Estimated by a model fitted to DFT

Calculations on a ZrGe2(010) (Cmcm)/NdCd(110) (Pm-3m) stack with ML-r2SCAN+rVV10 yield a work of separation W_sep of 2.46 J/m^2.

With ML-r2SCAN+rVV10, we obtain for a NbSe2(0001) (P63/mmc)/NaHF2(11-20) (R-3m) stack (remark: this method failed a lab check: work of separation) a work of separation W_sep of 0.25 J/m^2.

With ML-r2SCAN+rVV10, we obtain for P63/mmc Be(0001) on P3121 Te(10-10) (remark: this method failed a lab check: work of separation) a work of separation W_sep of 0.65 J/m^2.

Calculations on Im-3m V(111) on Pm-3m LaAlO3(110) with ML-r2SCAN+rVV10 (remark: this method failed a lab check: work of separation) yield a work of separation W_sep of 2.25 J/m^2.

Calculations on I-42m Cu2ZnSiTe4(001) on Pm-3m BaSnO3(100) with ML-r2SCAN+rVV10 yield a work of separation W_sep of 0.95 J/m^2.

With ML-r2SCAN+rVV10, we obtain for a Gd2BiO2(101) (I4/mmm)/Rh2P(111) (Fm-3m) stack a work of separation W_sep of 1.61 J/m^2.

With ML-r2SCAN+rVV10, we obtain for Pnma SrCO3(101) on Fd-3m C(110) a work of separation W_sep of 0.65 J/m^2.

Calculations on Mg(0001) on TaN(11−20) (ε-TaN structure) with ML-r2SCAN+rVV10 (remark: this method has passed no lab check, and failed one on pairs that react) yield a work of separation W_sep of 2.03 J/m^2.

With ML-r2SCAN+rVV10, we obtain for Ce(001) deposited on ZrSi(111) (FeB structure) (remark: this method has passed no lab check, and failed one on pairs that react) a work of separation W_sep of 2.66 J/m^2.

With ML-r2SCAN+rVV10, we obtain for an YNi2(110) (Fd-3m)/BaSnF6(01-12) (R-3) stack (remark: this method failed a lab check: work of separation) a work of separation W_sep of 3.1 J/m^2.

With ML-r2SCAN+rVV10, we obtain for Be(0001) deposited on Al-terminated Ti3AlC2(0001) (312 MAX structure) (remark: this method has passed no lab check, and failed one on pairs that react) a work of separation W_sep of 2.59 J/m^2.

With ML-r2SCAN+rVV10, we obtain for P63/mmc Re(10-11) on P4/mbm RbAlF4(100) (remark: this method failed a lab check: work of separation) a work of separation W_sep of 0.52 J/m^2.

Calculations on Fm-3m Ag(110) on Pnma SrRuO3(100) with ML-r2SCAN+rVV10 yield a work of separation W_sep of 1.39 J/m^2.

With ML-r2SCAN+rVV10, we obtain for a ZnS(110) (F-43m)/NdRhO3(100) (Pnma) stack a work of separation W_sep of 1.4 J/m^2.

Calculations on a Ta5Si3(110) (I4/mcm)/Mg2V2O7(001) (P-1) stack with ML-r2SCAN+rVV10 (remark: this method failed a lab check: work of separation) yield a work of separation W_sep of 2.12 J/m^2.

Calculations on a TiAl(101) (P4/mmm)/VIr3(110) (Pm-3m) stack with ML-r2SCAN+rVV10 yield a work of separation W_sep of 5.09 J/m^2.

With ML-r2SCAN+rVV10, we obtain for a Mo5Si3(100) (I4/mcm)/LiTa3O8(010) (C2/c) stack (remark: this method failed a lab check: work of separation) a work of separation W_sep of 1.71 J/m^2.

Calculations on a ZrGe(010) (Pnma)/PrCd(100) (Pm-3m) stack with ML-r2SCAN+rVV10 yield a work of separation W_sep of 2.29 J/m^2.

With ML-r2SCAN+rVV10, we obtain for P4/mmm TaRu(101) on R-3c LaCuO3(10-14) a work of separation W_sep of 5.34 J/m^2.

With ML-r2SCAN+rVV10, we obtain for Ca(001) deposited on V2C(111) (ζ-Fe2N structure) (remark: this method has passed no lab check, and failed one on pairs that react) a work of separation W_sep of 2.09 J/m^2.

Calculations on C2/m Ga2O3(100) on P4/nmm PbBrF(001) with ML-r2SCAN+rVV10 yield a work of separation W_sep of 0.32 J/m^2.

With ML-r2SCAN+rVV10, we obtain for a Zr2Ni(110) (I4/mcm)/Co2AlSi2(0001) (P-3m1) stack a work of separation W_sep of 4 J/m^2.

Calculations on a Co(10-11) (P63/mmc)/ZnPdF6(0001) (R-3) stack with ML-r2SCAN+rVV10 (remark: this method failed a lab check: work of separation) yield a work of separation W_sep of 2.83 J/m^2.

With ML-r2SCAN+rVV10, we obtain for a NiSb2(101) (Pnnm)/AgLaOS(001) (P4/nmm) stack (remark: this method failed a lab check: work of separation) a work of separation W_sep of 1.24 J/m^2.

With ML-r2SCAN+rVV10, we obtain for a TiB(101) (Pnma)/MgTe(10-10) (P63mc) stack (remark: this method failed a lab check: work of separation) a work of separation W_sep of 1.75 J/m^2.

Calculations on Fm-3m Pd(100) on Fd-3m Si(100) with ML-r2SCAN+rVV10 (remark: this method failed a lab check: work of separation) yield a work of separation W_sep of 5.23 J/m^2.

Calculations on P63/mmc Hf(10-11) on F-43m InAs(100) with ML-r2SCAN+rVV10 (remark: this method failed a lab check: work of separation) yield a work of separation W_sep of 2.67 J/m^2.

Calculations on an Ir(111) (Fm-3m)/ZrTe3(001) (P21/m) stack with ML-r2SCAN+rVV10 yield a work of separation W_sep of 1.69 J/m^2.

With ML-r2SCAN+rVV10, we obtain for a Co2MnSi(111) (Fm-3m)/Na2S(111) (Fm-3m) stack (remark: this method failed a lab check: work of separation) a work of separation W_sep of 0.85 J/m^2.

With ML-r2SCAN+rVV10, we obtain for Pd(001) deposited on LaPO4(001) (monazite structure) (remark: this method failed a lab check: a work of adhesion's change between two substrates) a work of separation W_sep of 0.94 J/m^2.

Calculations on a Ti(10-11) (P63/mmc)/TiO(20-1) (C2/m) stack with ML-r2SCAN+rVV10 yield a work of separation W_sep of 3.45 J/m^2.

Calculations on P-4m2 Ga2AsP(100) [zincblende (110)] on P4/nmm LaCuOS(001) with ML-r2SCAN+rVV10 yield a work of separation W_sep of 1.01 J/m^2.